Estimated by a model fitted to DFT

ML-predicted r2SCAN+rVV10 run on hexagonal Co(0001)/Ba3P2O8(0001) interface (remark: this method failed a lab check: work of separation) finished: work of separation = 0.4 J/m²